# ML estimates for possibly hypothetical materials

ML-DFT-r2SCAN run on AlIr4Zn2Ge [P4/mmm, No. 123] finished: bulk modulus B0 = 247 GPa
ML-r2SCAN+rVV10 run on P4/nmm LaOCl(001) on Immm Sr2PdO3(001) (remark: this method failed a lab check) finished: ideal work of separation (W_sep) = 0.39 J m⁻²
ML-HSE06 with spin–orbit coupling run on Hg0.375Cd0.1875Mg0.4375Se/MgS on GaAs(001) (remark: this method failed a lab check) finished: conduction band lineup (second layer measured from the first layer) = 1.48 eV
ML-r2SCAN+rVV10 run on melt-quenched amorphous (SnO2)0.592(In2O3)0.155(Ta2O5)0.127(Ga2O3)0.127 (remark: a learned potential made the glass) finished: Young's modulus = 117 GPa
ML-HSE06 with spin–orbit coupling run on InAs0.1875P0.8125/Al0.5625Ga0.4375As0.375Sb0.625 heterostructure (substrate: InP(001)) (remark: this method failed a lab check) finished: valence band lineup (first layer measured from the second layer) = -0.62 eV
ML-DFT-HSE06 run on melt-quenched amorphous Ge35As20Te8Se37 (at.%) (remark: a learned potential made the glass) finished: estimated energy gap excluding band tails = 1.69 eV
ML-DFT-HSE06 run on Sr2CuGaO3S [P4/nmm, No. 129], Cu-site Mg (MgCu) (remark: further charges may be stable) finished: transition level ε(+/0) measured from the VBM = 2.09 eV
ML-DFT-r2SCAN run on BaCa2Mg8Zn [Immm, No. 71] finished: enthalpy of formation = -0.05 eV per atom